Learned estimates of DFT results for possibly hypothetical materials (not calculations):

According to ML-HSE06 hybrid DFT, the (11-1) surface plane of Sc2Ge2O7 in C2/c (from the bulk band edges) has an ionization potential of 8.73 eV.
At the ML-r2SCAN+U level, the (100) surface plane of TiSn2O6 in P42/mnm (from the bulk band edges) shows an ionization potential of 8.28 eV.
At the ML-HSE06 hybrid DFT level, the (21-3) surface plane of Gd4Zr3O12 in P-1 (from the bulk band edges) shows an ionization potential of 7.07 eV.
According to ML-r2SCAN meta-GGA, the (010) surface plane of Cu3Nb2O8 in Pmmn (from the bulk band edges) has an ionization potential of 6.87 eV.